Surrogate-model predictions for materials that may not exist.

At the ML-HSE06+SOC level, the Si0.28125Ge0.65625Sn0.0625/Al0.8125Ga0.1875As0.625Sb0.375 heterojunction on a (001) AlAs substrate (remark: this method failed a lab check) shows a valence-band offset (Si0.28125Ge0.65625Sn0.0625 minus Al0.8125Ga0.1875As0.625Sb0.375) of 0.34 eV.